Calculated results with some random noise added

{"compound": "silicon", "system": "extra C atom between lattice sites with an interstitial F atom as its nearest neighbour", "method": "approximate HSE06", "binding energy (Fermi level at the conduction band's bottom) [eV]": 1.62}
{"compound": "monoclinic ZrO2", "space_group": "P21/c", "system": "nearest-neighbor pair of Si in place of one Zr atom and a Mg atom occupying a Zr site", "method": "approximate HSE06", "remark": "the host may rearrange around Mg_Zr–Si_Zr(0)", "binding energy with pair and constituents neutral [eV]": 1.04}
{"compound": "alpha-Al2O3", "space_group": "R-3c", "system": "Ti-on-Al substitution as a nearest neighbour of Y on the Al sublattice", "method": "approximate HSE06", "binding energy of the complex formed via Ti_Al(0) + Y_Al(0) → Ti_Al–Y_Al(0) [eV]": 0.28}
{"compound": "wurtzite AlN", "system": "Be on Al's site next to Sc on Al's site", "method": "approximate HSE06", "binding energy of the complex formed via Be_Al(0) + Sc_Al(0) + h⁺ → Be_Al–Sc_Al(+1) [eV]": 0.16}
{"compound": "zinc-blende GaAs", "space_group": "F-43m", "system": "1NN complex of one Si atom in place of a host Ga atom with the As-on-Ga substitution", "method": "approximate HSE06", "binding energy associated with As_Ga(+2) + Si_Ga(+1) → As_Ga–Si_Ga(+3) [eV]": -0.08}
{"compound": "β-Ga2O3", "space_group": "C2/m", "system": "Si_Ga-Sn_Ga pair", "method": "approximate HSE06", "binding energy for E_F pinned at mid-gap [eV]": -0.3}
{"compound": "monoclinic HfO2", "space_group": "P21/c", "system": "La in place of one Hf atom next to a H interstitial", "method": "approximate HSE06", "energy gain upon La_Hf(-1) + H_i(-1) → La_Hf–H_i(-2) [eV]": 0.28}
{"compound": "diamond-cubic Ge", "system": "S_Ge substitutional defect immediately neighbouring interstitial F", "method": "approximate HSE06", "pair binding energy at total charge +1 [eV]": 1.06}
{"compound": "4H-SiC", "space_group": "P63mc", "system": "As_Si-Sc_Si complex", "method": "approximate HSE06", "complex binding energy with E_F at the valence band's top [eV]": -0.05}
{"compound": "fluorite CaF2", "system": "Na on Ca's site next to O on F's site", "method": "approximate HSE06", "remark": "the host may rearrange around Na_Ca–O_F(0); the host may rearrange around O_F(+1)", "binding energy (positive if they attract) (Na_Ca(-1) + O_F(+1) → Na_Ca–O_F(0)) [eV]": 0.98}
{"compound": "beta-Si3N4", "system": "complex of the Si vacancy and C at a site normally held by Si at nearest-neighbour separation", "method": "approximate HSE06", "remark": "the host may rearrange around C_Si–v_Si(-1); C_Si–v_Si can rearrange into a lower defect; v_Si can rearrange into a lower defect", "defect-pair binding energy for C_Si(0) + v_Si(-1) → C_Si–v_Si(-1) [eV]": 2.3}
{"compound": "alpha-quartz SiO2", "space_group": "P3221", "system": "Zr_Si-V_Si pair", "method": "approximate HSE06", "remark": "Zr_Si–v_Si(-4) can rearrange into a lower defect; Zr_Si–v_Si(-4) has rearranged away from the named sites; Zr_Si–v_Si(-4) may not be converged; Zr_Si–v_Si can rearrange into a lower defect; v_Si(-4) may not be converged", "binding energy for E_F pinned at the conduction band's bottom [eV]": 1.35}